Machine-learning estimates, not calculations

Crystal	Functional	Work of interfacial separation [J/m²]
SrCaGe(001)/Y₂S₃(101̄) stack	estimated r²SCAN+rVV10	0.87